formula & space group & method & K0 [GPa] \\
\hline
monoclinic BaLi₂Tl₂ZnO₈ & Cm & ML-r2SCAN+U & 80 \\
CaBiAgAl2 & Imm2 & ML-r²SCAN & 57 \\
ScHfSb & Immm & ML-r2SCAN+rVV10 & 97 \\
tetragonal Zn₃BeSe₄ & I-42m & ML-r²SCAN & 69 \\
Sr6Ca4Si15Pt30 & P-62m & ML-r²SCAN & 143 \\
hexagonal Na₃LuSi₂O₇ & P6₃/m & ML-r²SCAN & 76 \\
triclinic BaSrCaMnSe₄ & P1 & ML-r2SCAN+rVV10 & 44.0 \\
orthorhombic Mn₇C & Cmcm & ML-r²SCAN & 87 \\